YZr<sub>8</sub>Si<sub>6</sub>Ru (Cmcm, #63), Y–Si antisite pair, charge: 0 by ML-DFT (r2SCAN) => energy to exchange two nearby atoms 3.56 eV